Cd2SnB2Te2O10 (P2_1, monoclinic)
functional: ML-r²SCAN+U
bulk elastic modulus: 55 GPa

Ga17O16(AsPO6)(AsO4)5 (P1, triclinic)
functional: ML-r2SCAN
bulk elastic modulus: 130 GPa